Calculated results with some random noise added

Crystal  Space group  System  Method  Remark  Result
4H-SiC  P63mc  vacant C site paired with F at a site normally held by C at nearest-neighbour distance  approximate HSE06  at or just beyond a band edge in HSE06  ε(+4/+3) − E_V -0.02 eV
c-Si  -  In on Si's site next to S on Si's site  approximate HSE06  -  energy of the +1/0 transition above the valence band top 0.72 eV
α-Al2O3  R-3c  single Ca atom replacing Al adjacent to the Cu interstitial  approximate HSE06  -  thermodynamic +2/+1 level above the valence band 1.59 eV
monoclinic HfO2  P21/c  Ca on Hf's site next to W on Hf's site  approximate HSE06  the host may rearrange around Ca_Hf–W_Hf(+3); the host may rearrange around Ca_Hf–W_Hf(+2)  E(+3/+2) − E_VBM -0.39 eV
HfZrO4  Pc  La at a Zr site beside F at an O site, an ordered alloy  approximate HSE06  -  +1/0 ionization level above the VBM 0.4 eV
zinc-blende BN  -  substitutional C on the B site and the H_i defect side by side  approximate HSE06  -  thermodynamic 0/-2 level above the valence band 5.4 eV